Surrogate-model predictions for possibly hypothetical materials:

When MgH19C27S3N11 (space group P-1) is calculated with ML-r2SCAN+rVV10, the vibrational zero-point energy is 190 meV atom⁻¹.

We ran ML-r2SCAN+rVV10 on RbSbGeOSe2 (space group C2/m) and found that its cohesive energy per atom with spin-orbit coupling (SOC) is 3.56 eV atom⁻¹.